Task: estimate the ML-HSE06 result for Ba4BeTe6Pb2Se (space group C2/m).
Answer: clamped-ion dielectric permittivity ε(∞) 7.6

Q: What does ML-r²SCAN give for AgMg2AlTe4 (space group Pmn21)?
A: The clamped-ion dielectric permittivity ε(∞) is 6.0.

Q: What does ML-HSE06 give for Tl2VBiO7 (space group P-1)?
A: The clamped-ion dielectric permittivity ε(∞) is 5.0.

Task: estimate the ML-HSEsol result for AgAu4I3Cl2 (space group C2221).
Answer: clamped-ion dielectric permittivity ε(∞) 4.6

Q: What does ML-r²SCAN give for Na3In(AsS4)2 (space group C2/m)?
A: The clamped-ion dielectric permittivity ε(∞) is 4.7.

Task: estimate the ML-HSE06 result for C11H14OS (space group P-1).
Answer: clamped-ion dielectric permittivity ε(∞) 2.8

Q: What does ML-HSE06 give for TlZn2F5 (space group C2/c)?
A: The clamped-ion dielectric permittivity ε(∞) is 2.7.

Q: What does ML-HSE06 give for Ba2MgCl6 (space group P21/c)?
A: The clamped-ion dielectric permittivity ε(∞) is 2.9.